Surrogate-model predictions

We ran surrogate HSE06 on a complex of substitutional N on the As site and Se substituting for As at nearest-neighbour separation in zinc-blende BAs and found that its binding energy for N_As(0) + Se_As(+1) → N_As–Se_As(+1) is 0.18 eV. When P on the O sublattice next to a single Mo atom replacing Hf in monoclinic HfO2 in P21/c is calculated with ML-HSE06, the binding energy (positive if they attract) (Mo_Hf(+2) + P_O(-1) → Mo_Hf–P_O(+1)) is 1.74 eV. When interstitial Al next to interstitial C in alpha-Al2O3 in R-3c is calculated with ML-estimated HSE06, the energy released by the reaction Al_i(+1) + C_i(-2) → Al_i–C_i(-1) is 3.11 eV. When C on Sn's site next to Mg on Sn's site in rutile SnO2 is calculated with surrogate HSE06, the fixed-charge binding energy for C_Sn(0) + Mg_Sn(-2) → C_Sn–Mg_Sn(-2) is 0.62 eV. We ran surrogate HSE06 on a C atom occupying a Si site paired with Cr on the Si site in diamond cubic Si in Fd-3m and found that its neutral binding energy is 0.5 eV. When interstitial Co next to interstitial Cr in In0.5Ga0.5As, with In and Ga in alternate (001) planes (the real alloy is mostly random) is calculated with surrogate HSE06, the complex binding energy, Co_i(+1) + Cr_i(+1) → Co_i–Cr_i(+2) is -0.05 eV. When Sn on C's site next to interstitial Be in C in Fd-3m is calculated with ML-estimated HSE06, the stabilization energy of the pair in Sn_C(0) + Be_i(+1) → Sn_C–Be_i(+1) is 0.14 eV. When a nearest-neighbor pair of a Cr_i interstitial and C substituting for Si in 3C-SiC in F-43m is calculated with ML-HSE06, the binding energy (positive if they attract) (Fermi level at the conduction band's bottom) is 1.75 eV. We ran estimated HSE06 on Li at an interstitial site as a nearest neighbour of interstitial Cu in wurtzite GaN and found that its E_B (neutral) is 1.09 eV. We ran ML-estimated HSE06 on In substituting for Zr next to Y replacing a Zr atom in monoclinic ZrO2 and found that its binding energy evaluated at the host's own trapped hole's level is 0.78 eV. When a Zn atom occupying a Si site paired with an extra, interstitial C atom in zinc-blende SiGe in F-43m (an ordered alloy) is calculated with estimated HSE06, the charge-conserving binding energy for Zn_Si(-1) + C_i(+1) → Zn_Si–C_i(0) is 1.17 eV. When a complex of a La atom occupying a Ga site and a F interstitial in beta-Ga2O3 in C2/m is calculated with ML-HSE06, the stabilization energy of the pair in La_Ga(0) + F_i(0) → La_Ga–F_i(0) is 0.68 eV. When the nearest-neighbour configuration of a single Ga atom replacing Hf and a single Cu interstitial in HfZrO4 in Pc (an ordered alloy) is calculated with estimated HSE06, the pair binding energy at total charge +1 is 1.03 eV. We ran ML-predicted HSE06 on a complex of Re in place of one Si atom and a C interstitial in α-quartz SiO2 and found that its binding energy (positive if they attract) (Re_Si(+2) + C_i(+2) → Re_Si–C_i(+4)) is -2.51 eV. We ran ML-HSE06 on a single Zn vacancy as a nearest neighbour of one O atom in place of a host Zn atom in B4 ZnO and found that its stabilization energy of the pair in O_Zn(0) + v_Zn(-2) → O_Zn–v_Zn(-2) is 0.81 eV. When a nearest-neighbor pair of interstitial hydrogen and palladium at a germanium site in diamond-cubic Ge in Fd-3m is calculated with estimated HSE06, the pair binding energy at total charge +1 is 0.95 eV.